All values below are estimates from a machine-learned model of what the named method would give, not calculations or measurements. Some random noise has been added.

In this work, the complex binding energy for neutral pair from neutral constituents (energy cost of separating the pair) for Ga on C's site next to interstitial vanadium in C (Fd-3m) at the estimated HSE level is 5.5 eV.
The estimated HSE functional places the binding energy for neutral defects (energy released on pairing) for Fe in an interstitial position complexed with Cr in an interstitial position in monoclinic HfO2 (P21/c) at about 0.82 eV.
The estimated HSE prediction for the trap binding energy (last interstitial only, all species neutral, positive if trapped) of a vacant site bordered by two Bi in substitutional positions in germanium with a single C interstitial attached is 2.6 eV.
The relaxed work of separation (cost per unit area of detaching the film, with the impurity on the more favourable face) that estimated r²SCAN+rVV10 assigns to anti-CdI2-structured Ta2C(0001) coated with Li(110), with C at 0.62 monolayer coverage at the boundary (remark: this method has passed no lab check, and failed one on pairs that react) is 3.2 J/m^2.
Estimated E_bind (neutral defects, > 0 is attractive) for the Ta_i–Li_i center in β-Si3N4 (estimated HSE): about 0.9 eV.
For the complex formed by interstitial Zn and a N dopant on a S site (Zn_i–N_S) in cubic zinc monosulfide, estimated HSE gives the complex binding energy for neutral defects (positive means attraction) as about 4.0 eV.
The value we adopt for the estimated HSE interstitial trapping energy (energy before capture minus energy after, neutral charge states throughout) of the Bi2V cluster in diamond-cubic Ge (Fd-3m) after capturing the Ni_i defect is 1.8 eV.
In the estimated r²SCAN+rVV10 description of the Cr(110)/rock salt-structured MgO(001) junction incorporating B at 12.6 atoms per nm² (remark: this method failed a lab check: a work of adhesion's change between two substrates), the work of adhesion (energy per area to part the interface into relaxed surfaces, leaving the impurity where the energy is lower) is 0.7 J/m^2.
Estimated r²SCAN predicts the segregation energy (dopant energy at the best interface site minus that inside the semiconductor) for a single Al interstitial at an interface site in the Y3Si5/Ge(100) stack (remark: an idealized interface) to be -2.9 eV.
The entry for P on a host lattice site in the interfacial region of HfSiO4/Si(100) (remark: an idealized interface; a learned potential made the glass) records the estimated r²SCAN interface segregation energy as -0.7 eV.
Within the estimated r²SCAN approximation, the interfacial dopant segregation energy for one O atom in an interstitial position at the TaB2/SiGe(110) interface (remark: an idealized interface) takes the value -1.2 eV.
